## Re₂Nb₃S (No. 213), (210) surface
ML-r²SCAN results
E_surf: 2.21 J m-2